- Ac$_{4}$TeSeF$_{8}$ (#85): ML-r2SCAN meta-GGA effective mass of the hole polaron 5.3 m₀
- uranium gallium rhodium oxide (UGa$_{7}$RhO$_{15}$) (#4): ML-HSE06 hybrid DFT optical birefringence 0.089
- cobalt platinum germanide (Co$_{2}$PtGe$_{2}$) (#127): ML-r2SCAN meta-GGA V/N 12.8 Å3/atom
- PtCa$_{2}$Ge$_{2}$Si (#69): ML-r2SCAN meta-GGA N(E$_{F}$) 0.323 per eV per atom
- ordered Ta$_{0.25}$Nb$_{0.75}$Ru (#123): ML-r2SCAN meta-GGA imaginary part of the dielectric constant due to interband transitions at 1.5 eV 24.5
- Bi2S (P-3m1): ML-r²SCAN+rVV10 phonon free energy F$_{ph}$(298 K) -67 meV/atom
- lanthanum yttrium magnesium phosphide (LaYMgP) (#216): ML-r2SCAN meta-GGA elastic stiffness constant C$_{44}$ 35.3 GPa
- CaNb2O4 (Pbcm): ML-r²SCAN, of the electrons alone, at long wavelengths optical birefringence 1.197